Estimated by a model fitted to DFT

When a nearest-neighbor pair of a vacant O site and P on the Hf site in monoclinic HfO2 is calculated with ML-predicted HSE06 (remark: shallow levels aren't counted), the ε(+1/0) − E_V is 4.06 eV.